formula & symmetry & case & functional & result \\
\hline
BiTaSc & P$\bar{6}$2m & - & ML-DFT-r2SCAN & ω$_{p}$ 2.10 eV \\
ordered Hg$_{0.5}$Cd$_{0.5}$Se$_{0.5}$S$_{0.5}$ & Cc & neutral S vacancy, at the S-rich extreme & ML-r²SCAN+rVV10 & ΔE$_{f}$ 1.85 eV \\